Estimated by a model fitted to DFT

At the ML-DFT-HSE06 level, Y on Hf's site next to a vacancy of Hf in monoclinic HfO2 in P21/c shows a pairing energy (EF = Ev + Eg/2, energy released on pairing) of -0.62 eV. At the ML-estimated DFT-HSE06 level, an Ag–F defect pair (Ag_Hf–F_i) in hafnon (HfSiO4) shows a pairing energy (Ag_Hf′′′ + F_i′ -> (Ag_Hf–F_i)′′′′, energy released on pairing) of -0.76 eV. At the ML-estimated DFT-HSE06 level, interstitial C next to interstitial N in alpha-quartz SiO2 in P3221 shows a pairing energy (C_i′′ + N_i′ -> (C_i–N_i)′′′, energy released on pairing) of -0.5 eV. According to ML-predicted DFT-HSE06, F on O's site next to interstitial C in bixbyite In2O3 in Ia-3 has a pairing energy (F_O• + C_i× -> (F_O–C_i)•, energy released on pairing) of 0.38 eV. At the ML-predicted DFT-HSE06 level, an Al–Y defect pair (Al_Ga–Y_Ga) in α-GaN shows a pairing energy (neutral pair from neutral constituents, energy released on pairing) of 0.03 eV. According to ML-DFT-HSE06, a S–Se defect pair (S_As–Se_As) in CuAu-I ordered In0.5Ga0.5As in P-4m2, No. 115 (ordered mixed crystal) has a pairing energy (neutral pair from neutral constituents, energy released on pairing) of -0.27 eV. According to surrogate DFT-HSE06, a Fe–Y defect pair (Fe_Zr–Y_Zr) in monoclinic ZrO2 in P21/c, No. 14 has a pairing energy (Fe_Zr• + Y_Zr× -> (Fe_Zr–Y_Zr)•, energy released on pairing) of 0.53 eV. According to ML-predicted DFT-HSE06, a Ta–Y defect pair (Ta_Al–Y_Al) in 2H-AlN has a pairing energy (EF = Ev + Eg/2, energy released on pairing) of 0.11 eV.